Properties predicted by machine learning (not calculations):

[ML-r2SCAN meta-GGA] Mg18Ti3B10N6O30 (space group P21/c): electronic part of the relative permittivity (ε_el) = 3.41
[ML-r2SCAN meta-GGA] Ba2ZnWO6 (space group Fm-3m): electronic part of the relative permittivity (ε_el) = 4.61
[ML-r2SCAN meta-GGA] SmMo2SbO9 (space group C2/c): electronic part of the relative permittivity (ε_el) = 3.74
[ML-PBEsol+U] SrLa2F8 (space group Cm): electronic part of the relative permittivity (ε_el) = 2.61